Machine-learning estimates, not calculations

ML-predicted r2SCAN+rVV10 predicts that F-43m InAs(100) on P3121 Te(10-10) has an ideal work of separation (W_sep) of 0.6 J/m2. ML-predicted r2SCAN+rVV10 gives a SrMg2As2(10-11)/KGa3(112) stack an ideal work of separation (W_sep) of 0.77 J/m2. ML-predicted r2SCAN+rVV10 predicts that a ZrRh3(111)/WC(11-20) stack has an ideal work of separation (W_sep) of 5.47 J/m2. ML-predicted r2SCAN+rVV10 predicts that a CsBr(110)/Cu2ZnGeSe4(101) stack has an ideal work of separation (W_sep) of 0.34 J/m2.